Estimates for ideal, clean interfaces

{"compound": "tetragonal TiAl3(001)/tetragonal CuGaSe2(101) junction", "method": "ML-r²SCAN+rVV10", "remark": "this method failed a lab check: work of separation", "ideal work of separation [J/m^2]": 1.85}
{"compound": "orthorhombic VB(010)/tetragonal KGa3(112) junction", "method": "ML-r²SCAN+rVV10", "remark": "this method failed a lab check: work of separation", "ideal work of separation [J/m^2]": 2.76}
{"compound": "fcc Cu(111)/hcp Tl(0001) junction", "method": "ML-r²SCAN+rVV10", "ideal work of separation [J/m^2]": 1.8}
{"compound": "perovskite CaSnO3(001)/orthorhombic La3TaO7(001) junction", "method": "ML-r²SCAN+rVV10", "ideal work of separation [J/m^2]": 1.51}
{"compound": "tetragonal TiH2(112)/monoclinic Sr2B2O5(001) junction", "method": "ML-r²SCAN+rVV10", "remark": "this method failed a lab check: work of separation", "ideal work of separation [J/m^2]": 1.28}
{"compound": "Im-3m V(110) on I4/mcm CuAl2(211)", "method": "ML-r²SCAN+rVV10", "ideal work of separation [J/m^2]": 4.28}
{"compound": "bcc Li(110)/ferroelectric orthorhombic ZrO2(110) junction", "method": "ML-r²SCAN+rVV10", "remark": "this method failed a lab check: work of separation", "ideal work of separation [J/m^2]": 1.69}
{"compound": "Cmcm Fe3Al2Si4(021) on Fm-3m La(100)", "method": "ML-r²SCAN+rVV10", "ideal work of separation [J/m^2]": 3.03}
{"compound": "rutile RuO2(100)/rutile IrO2(100) junction", "method": "ML-r²SCAN+rVV10", "ideal work of separation [J/m^2]": 4.9}
{"compound": "trigonal TiSe2(0001)/L10 NbIr(101) junction", "method": "ML-r²SCAN+rVV10", "ideal work of separation [J/m^2]": 1.66}
{"compound": "rhombohedral Pt2Te3(0001)/rock-salt KI(110) junction", "method": "ML-r²SCAN+rVV10", "remark": "this method failed a lab check: work of separation", "ideal work of separation [J/m^2]": 0.23}
{"compound": "perovskite GdScO3(100)/orthorhombic LaGaO3(001) junction", "method": "ML-r²SCAN+rVV10", "ideal work of separation [J/m^2]": 2.94}
{"compound": "cubic NaCl(110)/rhombohedral RbIO3(11-20) junction", "method": "ML-r²SCAN+rVV10", "ideal work of separation [J/m^2]": 0.36}
{"compound": "half-Heusler NdPdBi(100)/rhombohedral AlF3(01-12) junction", "method": "ML-r²SCAN+rVV10", "ideal work of separation [J/m^2]": 0.84}
{"compound": "hcp Er(0001)/MAX-phase V2GaC(0001) junction", "method": "ML-r²SCAN+rVV10", "ideal work of separation [J/m^2]": 3.63}
{"compound": "interface between Zn(0001) and SrF2(110)", "method": "ML-r²SCAN+rVV10", "remark": "this method failed a lab check: a work of adhesion's change between two substrates", "ideal work of separation [J/m^2]": 0.37}
{"compound": "rhombohedral SmSI(0001)/tetragonal BaTe3(101) junction", "method": "ML-r²SCAN+rVV10", "ideal work of separation [J/m^2]": 0.25}
{"compound": "I4/mmm Y2BiO2(101) on I-43d Sc4C3(100)", "method": "ML-r²SCAN+rVV10", "remark": "this method failed a lab check: work of separation", "ideal work of separation [J/m^2]": 1.82}
{"compound": "cubic Yb(100)/ε-GaSe(0001) junction", "method": "ML-r²SCAN+rVV10", "remark": "this method failed a lab check: work of separation", "ideal work of separation [J/m^2]": 1.02}
{"compound": "P6222 NbSi2(10-10) on I41/amd YVO4(110)", "method": "ML-r²SCAN+rVV10", "remark": "this method failed a lab check: work of separation", "ideal work of separation [J/m^2]": 1.47}
{"compound": "interface between Be(0001) and Ta2C(0001)", "method": "ML-r²SCAN+rVV10", "remark": "this method has passed no lab check, and failed one on pairs that react", "ideal work of separation [J/m^2]": 4.64}
{"compound": "orthorhombic Ir3Si4(100)/orthorhombic PdGe(011) junction", "method": "ML-r²SCAN+rVV10", "ideal work of separation [J/m^2]": 3.08}
{"compound": "zinc-blende BeTe(110)/orthorhombic SrHfO3(001) junction", "method": "ML-r²SCAN+rVV10", "ideal work of separation [J/m^2]": 1.76}
{"compound": "tetragonal WB(001)/hexagonal SrAgP(10-12) junction", "method": "ML-r²SCAN+rVV10", "remark": "this method failed a lab check: work of separation", "ideal work of separation [J/m^2]": 1.95}
{"compound": "monoclinic CuAl(001)/tetragonal V8N(100) junction", "method": "ML-r²SCAN+rVV10", "ideal work of separation [J/m^2]": 3.94}
{"compound": "Fm-3m HoTe(100) on P63/mmc NiSb(10-11)", "method": "ML-r²SCAN+rVV10", "ideal work of separation [J/m^2]": 1.75}
{"compound": "interface between Pb(001) and N-terminated Ta2N(−12−11)", "method": "ML-r²SCAN+rVV10", "remark": "this method has passed no lab check, and failed one on pairs that react", "ideal work of separation [J/m^2]": 1.49}
{"compound": "cubic ThN(110)/hexagonal AlN(11-20) junction", "method": "ML-r²SCAN+rVV10", "remark": "this method failed a lab check: work of separation", "ideal work of separation [J/m^2]": 1.68}
{"compound": "Pm-3m BaMoO3(110) on Pnma IrGe(001)", "method": "ML-r²SCAN+rVV10", "ideal work of separation [J/m^2]": 1.11}
{"compound": "interface between Na(110) and OsO2(110)", "method": "ML-r²SCAN+rVV10", "remark": "this method has passed no lab check, and failed one on pairs that react", "ideal work of separation [J/m^2]": 1.64}
{"compound": "Fd-3m Bi2Ir2O7(111) on Fm-3m Cs2PbCl6(111)", "method": "ML-r²SCAN+rVV10", "remark": "this method failed a lab check: work of separation", "ideal work of separation [J/m^2]": 1.34}
{"compound": "orthorhombic Pd3S(001)/cubic RbI(100) junction", "method": "ML-r²SCAN+rVV10", "remark": "this method failed a lab check: work of separation", "ideal work of separation [J/m^2]": 0.75}